According to ML-r2SCAN+rVV10, triclinic GdI$_3$O$_3$Y$_2$ (P1) has a m$_h$* of 1.1 mₑ.

At the ML-HSE06 with spin-orbit coupling where it matters, averaged at 300 K, over all directions level, orthorhombic CuMgSbTe$_3$ (C222$_1$) (carriers: holes) shows an average hole effective mass (HSE06) of 0.6 mₑ.

According to ML-r2SCAN, without spin-orbit coupling, averaged at 300 K, tetragonal CdSb$_2$ (P4$_1$2$_1$2) has a mean hole effective mass m$_h$* of 0.5 mₑ.

According to ML-r2SCAN, monoclinic AsCuNa$_2$S$_4$ (C2) has a m$_h$* of 1.8 mₑ.

At the ML-r2SCAN+rVV10 level, C7H9F2KN (C2) shows a m$_h$* of 12 mₑ.

According to ML-r2SCAN+rVV10, Cs2SCl4Br2 (I4/mmm) has a m$_h$* of 1.7 mₑ.

At the ML-r2SCAN+rVV10 level, orthorhombic Cl$_5$CsTl$_4$ (Immm) shows a m$_h$* of 0.8 mₑ.

At the ML-r2SCAN level, orthorhombic O$_{31}$SeSn$_7$Zn$_{15}$ (Imma) shows a m$_h$* of 4 mₑ.

According to ML-r2SCAN+rVV10, Na2ZnTeS (P3m1) has a m$_h$* of 0.8 mₑ.

According to ML-r2SCAN+rVV10, triclinic C$_8$H$_{12}$I$_2$Bi$_4$Se$_2$ (P$\bar{1}$) has a m$_h$* of 1.6 mₑ.

According to ML-r2SCAN+U+rVV10, triclinic Br$_8$Hg$_2$K$_2$Ni (P$\bar{1}$) has a m$_h$* of 3 mₑ.

At the ML-r2SCAN level, trigonal KNaO$_4$S (P$\bar{3}$m1) shows a m$_h$* of 6 mₑ.

At the ML-r2SCAN level, trigonal H$_6$IrTlW (P31m) shows a m$_h$* of 1.1 mₑ.

At the ML-r2SCAN level, triclinic LiO$_7$SbSrU (P$\bar{1}$) shows a m$_h$* of 5 mₑ.

At the ML-HSE06 with spin-orbit coupling where it matters, averaged at 300 K, over all directions level, tetragonal CdFeTe$_2$ (I$\bar{4}$2d) shows an average hole effective mass (HSE06) of 1.3 mₑ.

At the ML-r2SCAN level, trigonal C$_{12}$F$_{18}$Li$_3$O$_{12}$Y (P$\bar{3}$) shows a m$_h$* of 23 mₑ.